Rough figures, taken from calculations and perturbed at random

wurtzite GaN, In_Ga substitutional defect adjacent to one F atom in place of a host N atom | approximate HSE06 | pair binding energy for a Fermi level at the valence band's top 0.28 eV